Estimates from a network trained on simulations for possibly hypothetical materials (not first-principles results)

According to ML-r²SCAN+rVV10 with HSE06 band edges, a LaRh2(110)/MgGeAs2(110) stack, lattice match 2 (remark: this method failed a lab check) has an electron Schottky barrier of 0.8 eV.